ML estimates for materials that may not exist (not calculations).

Formula & Space group & Functional & Plasma energy ħω_p [eV] \\
\hline
hexagonal ReTaP2 & P-6m2, No. 187 & ML-r²SCAN & 3.88 \\